Estimates from a network trained on simulations for materials that may not exist.

formula & symmetry & system & functional & defect formation energy [eV] \\
\hline
CuCdSi$_3$As$_5$ & C2 & neutral silicon vacancy defect, Si-rich & ML-r2SCAN+rVV10 & 1.7 \\